At the ML-r2SCAN+rVV10 level, Bi(0001) on MgF2(100) (rutile structure) shows an interfacial distance of 3.02 Å. At the ML-r2SCAN+rVV10 level, Fe(110) on Ta3N5(110) (pseudobrookite structure) shows an interfacial distance of 1.43 Å. At the ML-r2SCAN+rVV10 level, lead tungstate (001) covered by lead (111) shows an interfacial distance of 2.88 Å. According to ML-r2SCAN+rVV10, Mo-terminated trimolybdenum silicide (110) covered by chromium (110) has an interfacial distance of 1.88 Å. At the ML-r2SCAN+rVV10 level, Cr(110) on B-ended ZrB2(0001) (aluminium diboride structure) shows an interfacial distance of 1.71 Å. At the ML-r2SCAN+rVV10 level, lithium chloride (001) covered by lanthanum (111) shows an interfacial distance of 3.25 Å. At the ML-r2SCAN+rVV10 level, barium fluoride (110) covered by copper (001) shows an interfacial distance of 2.43 Å. At the ML-r2SCAN+rVV10 level, Be(0001) on Sn-ended Ti2SnC(0001) (211 MAX structure) shows an interfacial distance of 2.52 Å. According to ML-r2SCAN+rVV10, Sr-terminated strontium hafnate (101) covered by CuZn (110) has an interfacial distance of 2.62 Å. At the ML-r2SCAN+rVV10 level, Rh(111) on Hf-ended HfB2(0001) (aluminium diboride structure) shows an interfacial distance of 2.29 Å. According to ML-r2SCAN+rVV10, Mo(110) on IrO2(110) (rutile structure) has an interfacial distance of 1.33 Å. According to ML-r2SCAN+rVV10, graphite-type carbon (0001) covered by ruthenium (0001) has an interfacial distance of 2.29 Å. According to ML-r2SCAN+rVV10, W-terminated tungsten carbide (0001) covered by CuPd (110) has an interfacial distance of 2.20 Å. According to ML-r2SCAN+rVV10, ε-TaN-type tantalum nitride (10−11) covered by calcium (111) has an interfacial distance of 1.58 Å. According to ML-r2SCAN+rVV10, Cd(0001) on Pt2Si(101) (ThH2 structure) has an interfacial distance of 2.21 Å. At the ML-r2SCAN+rVV10 level, Sr-terminated strontium molybdate(IV) (001) covered by copper (001) shows an interfacial distance of 2.91 Å. According to ML-r2SCAN+rVV10, Ni(001) on V2C(111) (ζ-Fe2N structure) has an interfacial distance of 1.25 Å. At the ML-r2SCAN+rVV10 level, Pd(001) on MoB(112) (α-MoB structure) shows an interfacial distance of 1.62 Å. At the ML-r2SCAN+rVV10 level, Hf-terminated strontium hafnate (101) covered by copper (111) shows an interfacial distance of 2.14 Å. According to ML-r2SCAN+rVV10, Bi(0001) on TaN-ended Ta2N(−12−11) (ε-Fe2N structure) has an interfacial distance of 2.33 Å. According to ML-r2SCAN+rVV10, rutile-type silica (110) covered by cadmium (0001) has an interfacial distance of 2.58 Å. According to ML-r2SCAN+rVV10, Mo-terminated molybdenum diboride (0001) covered by Cu3Au (111) has an interfacial distance of 2.22 Å. According to ML-r2SCAN+rVV10, Al3Sc(111) on Pt-ended PtCoO2(0001) (delafossite structure) has an interfacial distance of 2.00 Å. According to ML-r2SCAN+rVV10, diplatinum silicide (112) covered by scandium trialuminide (111) has an interfacial distance of 2.07 Å. At the ML-r2SCAN+rVV10 level, Pb(001) on La2SiO5(−101) (X1 oxyorthosilicate structure) shows an interfacial distance of 2.43 Å. According to ML-r2SCAN+rVV10, magnesium orthosilicate (100) covered by cobalt (0001) has an interfacial distance of 2.18 Å. At the ML-r2SCAN+rVV10 level, calcium oxide (110) covered by magnesium (0001) shows an interfacial distance of 2.35 Å. According to ML-r2SCAN+rVV10, lead(II) oxide (001) covered by strontium (001) has an interfacial distance of 3.09 Å. According to ML-r2SCAN+rVV10, pentatitanium trisilicide (10−10) covered by scandium trialuminide (111) has an interfacial distance of 2.00 Å. At the ML-r2SCAN+rVV10 level, ditantalum silicide (101) covered by potassium (110) shows an interfacial distance of 2.64 Å. According to ML-r2SCAN+rVV10, strontium molybdate (112) covered by nickel (111) has an interfacial distance of 1.33 Å. According to ML-r2SCAN+rVV10, tungsten trioxide (001) covered by tin (100) has an interfacial distance of 1.98 Å.